Output of a DFT surrogate.

Bi on the O site in C14H14AgN5O2 in P2/c, monoclinic was studied in ML-HSE06 hybrid DFT (remark: further charges may be stable), where its E(0/-) - E$_{VBM}$ equals 2.24 eV.
Within ML-r2SCAN with HSE06 band edges, Co on Mg's site in Cu2MgSiSe2S2 in Fmm2 (remark: further charges may be stable) is found to have an E(0/-) - E$_{VBM}$ of 1.69 eV.
In on Cd's site in MgCd3Te4 in P-43m was studied in ML-DD-RSH-CAM (remark: further charges may be stable), where its E(0/-) - E$_{VBM}$ equals 2.35 eV.
Within ML-HSE06 hybrid DFT, substitutional gold on the nitrogen site in C$_{10}$H$_8$N$_2$O$_8$ in P2$_1$/c, monoclinic (remark: further charges may be stable) is found to have an E(0/-) - E$_{VBM}$ of 2.57 eV.
Within ML-HSE06 hybrid DFT, a missing phosphorus atom in MgNaP in F$\bar{4}$3m, cubic (remark: further charges may be stable) is found to have an E(0/-) - E$_{VBM}$ of 2.30 eV.
Within ML-r2SCAN with HSE06 band edges, substitutional aluminum on the silicon site in SiS$_2$ in P2$_1$/c, monoclinic (remark: further charges may be stable) is found to have an E(0/-) - E$_{VBM}$ of 1.08 eV.
Within ML-HSE06 hybrid DFT, substitutional antimony on the germanium site in GeO$_2$ in Pbcn, orthorhombic (remark: further charges may be stable) is found to have an E(0/-) - E$_{VBM}$ of 4.06 eV.
Substitutional gold on the phosphorus site in SiP in Cmc2$_1$, orthorhombic was studied in ML-DD-RSH-CAM (remark: further charges may be stable), where its E(0/-) - E$_{VBM}$ equals 1.21 eV.
Within ML-DD-RSH-CAM, a missing hydrogen atom in LiNH$_7$B in Pnma, orthorhombic (remark: further charges may be stable) is found to have an E(0/-) - E$_{VBM}$ of 7.86 eV.
Substitutional rhodium on the dysprosium site in DyOF in R$\bar{3}$m, rhombohedral was studied in ML-HSE06 hybrid DFT (remark: further charges may be stable; 4f levels left out), where its E(0/-) - E$_{VBM}$ equals 3.32 eV.
A hydrogen interstitial in LuTlTe$_2$ in R$\bar{3}$m, rhombohedral was studied in ML-r2SCAN+rVV10 with HSE06 band edges (remark: further charges may be stable), where its E(0/-) - E$_{VBM}$ equals 0.00 eV.
Within ML-r2SCAN with HSE06 band edges, a missing germanium atom in Mg$_2$Ge$_3$O$_8$ in P6$_3$mc, hexagonal (remark: further charges may be stable) is found to have an E(0/-) - E$_{VBM}$ of 2.33 eV.
Within ML-HSE06 hybrid DFT, a missing lanthanum atom in La$_2$O$_6$S in C2/c, monoclinic (remark: further charges may be stable) is found to have an E(0/-) - E$_{VBM}$ of 1.70 eV.
Substitutional silver on the zinc site in In$_2$ZnGeN$_4$ in I$\bar{4}$2m, tetragonal was studied in ML-r2SCAN with HSE06 band edges (remark: further charges may be stable), where its E(0/-) - E$_{VBM}$ equals 0.97 eV.
Substitutional arsenic on the silicon site in Si$_4$H$_{30}$PdC$_{27}$N$_2$O$_{15}$ in P$\bar{1}$, triclinic was studied in ML-DD-RSH-CAM (remark: further charges may be stable), where its E(0/-) - E$_{VBM}$ equals 4.13 eV.
Substitutional vanadium on the technetium site in TcCsF$_6$ in R$\bar{3}$m, rhombohedral was studied in ML-HSE06 hybrid DFT (remark: further charges may be stable), where its E(0/-) - E$_{VBM}$ equals 1.81 eV.
Substitutional phosphorus on the selenium site in InRbSe$_2$ in I4/mcm, tetragonal was studied in ML-DD-RSH-CAM (remark: further charges may be stable), where its E(0/-) - E$_{VBM}$ equals 1.79 eV.
S on Cd's site in Cd3Te2S in Cc was studied in ML-HSE06 hybrid DFT (remark: further charges may be stable), where its E(0/-) - E$_{VBM}$ equals 1.14 eV.
Substitutional carbon on the arsenic site in TlAsS$_2$ in Cc, monoclinic was studied in ML-DD-RSH-CAM (remark: further charges may be stable), where its E(0/-) - E$_{VBM}$ equals 0.90 eV.
N on S's site in BaS2 in C2/c was studied in ML-HSE06 hybrid DFT (remark: further charges may be stable), where its E(0/-) - E$_{VBM}$ equals 1.94 eV.
A missing oxygen atom in AlInO$_3$ in Pnma, orthorhombic was studied in ML-HSE06 hybrid DFT (remark: further charges may be stable), where its E(0/-) - E$_{VBM}$ equals 4.51 eV.
Within ML-r2SCAN with HSE06 band edges, substitutional nitrogen on the oxygen site in MgCaSi$_2$O$_6$ in C2/c, monoclinic (remark: further charges may be stable) is found to have an E(0/-) - E$_{VBM}$ of 2.54 eV.
Substitutional nitrogen on the oxygen site in BaSi$_2$O$_5$ in Pnma, orthorhombic was studied in ML-r2SCAN with HSE06 band edges (remark: further charges may be stable), where its E(0/-) - E$_{VBM}$ equals 2.61 eV.
Substitutional antimony on the germanium site in ZnCu$_2$GeS$_4$ in I$\bar{4}$, tetragonal was studied in ML-HSE06 hybrid DFT (remark: further charges may be stable), where its E(0/-) - E$_{VBM}$ equals 1.38 eV.